* ZnYCl5 (space group C2/c), Te(Cl) center: ML-HSE (remark: further charges may be stable) transition level above valence band (0/-1) 2.86 eV
* Na2ZnSiSe2S2 (space group C2), Li(Zn) center: ML-HSE (remark: further charges may be stable) transition level above valence band (0/-1) 0.52 eV
* MgHg7Zn8S16 (space group P1), Li(Zn) center: ML-r2SCAN with HSE06 band edges (remark: further charges may be stable) transition level above valence band (0/-1) 0.11 eV
* Ba3CaSi2 (space group Ibam), Li on Ca's site: ML-DD-RSH-CAM (remark: further charges may be stable) transition level above valence band (0/-1) 0.00 eV